ZnO (000-1)/PtGe interface
functional: ML-r2SCAN with HSE06 band edges
remark: this method failed a lab check
Ec − EF at the interface: 0.15 eV

GaSb (100)/TaPd2 interface
functional: ML-r2SCAN with HSE06 band edges
remark: this method failed a lab check
Ec − EF at the interface: 0.41 eV

ZnS (001)/CrB interface
functional: ML-r2SCAN with HSE06 band edges
remark: this method failed a lab check
Ec − EF at the interface: 1.20 eV

AlGaN2 (0001)/ErSi interface
functional: ML-r2SCAN with HSE06 band edges
remark: this method failed a lab check; 4f levels left out
Ec − EF at the interface: 0.86 eV

AlGaAs2 (110)/Pd2Ga interface
functional: ML-r2SCAN with HSE06 band edges
remark: this method failed a lab check
Ec − EF at the interface: 0.97 eV

AlGaN2 (0001)/BaSi interface
functional: ML-r2SCAN with HSE06 band edges
remark: this method failed a lab check
Ec − EF at the interface: 0.66 eV

Nb3Pb on 4H-SiC(000-1)
functional: ML-r2SCAN with HSE06 band edges
remark: this method failed a lab check
Ec − EF at the interface: 1.75 eV

ZnO (10-10)/Hf5Si3 interface
functional: ML-r2SCAN with HSE06 band edges
remark: this method failed a lab check
Ec − EF at the interface: -0.26 eV

Ge (110)/ErAu2 interface
functional: ML-r2SCAN with HSE06 band edges
remark: this method failed a lab check; 4f levels left out
Ec − EF at the interface: 0.50 eV

O-terminated diamond (100)/Nb3In interface
functional: ML-r2SCAN with HSE06 band edges
remark: this method failed a lab check
Ec − EF at the interface: 3.42 eV

6H-SiC (000-1)/NbSn2 interface
functional: ML-r2SCAN with HSE06 band edges
remark: this method failed a lab check
Ec − EF at the interface: 1.79 eV

ZnSe (110)/VNi3 interface
functional: ML-r2SCAN with HSE06 band edges
remark: this method failed a lab check
Ec − EF at the interface: 0.76 eV